Estimated by a model fitted to DFT

| formula | theory | remark | interfacial work of separation [J/m^2] |
|---|---|---|---|
| orthorhombic BiVO4 (010) on a cubic NaF (100) substrate | estimated r2SCAN+rVV10 | - | 0.34 |
| monoclinic CuAl (11-2) on a chalcopyrite ZnSnSb2 (110) substrate | estimated r2SCAN+rVV10 | this method failed a lab check: work of separation | 1.55 |
| L12 VIr3 (111) on a cubic Na2S (111) substrate | estimated r2SCAN+rVV10 | this method failed a lab check: work of separation | 0.56 |
| P3112 V6C5(0001) on P-3m1 La2O3(0001) | estimated r2SCAN+rVV10 | this method failed a lab check: work of separation | 1.76 |
| cubic V3Sn (100) on a rhombohedral BaGeF6 (10-10) substrate | estimated r2SCAN+rVV10 | this method failed a lab check: work of separation | 0.87 |
| CaF2 (110) (fluorite structure)/Ce (001) interface | estimated r2SCAN+rVV10 | this method failed a lab check: a work of adhesion's change between two substrates | 0.81 |
| HfO2 (100) (polar orthorhombic hafnia structure)/CuZn (110) interface | estimated r2SCAN+rVV10 | this method failed a lab check: a work of adhesion's change between two substrates | 0.96 |
| hexagonal Ti (0001) on a MAX-phase Zr2InN (0001) substrate | estimated r2SCAN+rVV10 | - | 4.06 |